Machine-learning estimates, not calculations

Crystal	Symmetry	System	Theory	Remark	Result
β-Ga2O3	C2/m	complex of F on the O site and a Ni atom at an interstitial site	ML-estimated HSE06	shallow levels aren't counted	position of the +3/+2 level above the VBM 2.03 eV
zinc-blende BAs	-	nearest-neighbor pair of a K atom occupying a B site and an In atom occupying a B site	ML-HSE06	-	reaction energy gain for In_B(0) + K_B(0) → In_B–K_B(0) 0.33 eV